| Formula | Theory | Remark | Interfacial cleavage energy [J m⁻²] |
|---|---|---|---|
| Rh(001)/MoB2(01−12) stack | ML-r2SCAN+rVV10 | this method failed a lab check | 4.7 |